# Learned estimates of DFT results (not calculations)

ML-r²SCAN gives glassy Si₀.₉₃Y₀.₀₇O₁.₉₆₅ (remark: a learned potential made the glass) a low-frequency dielectric constant of 4.42.